{"compound": "monoclinic MnCdNi3Sn3Pd3", "space_group": "P21/c", "method": "ML-r2SCAN meta-GGA", "estimated E_gap [eV]": 0.0}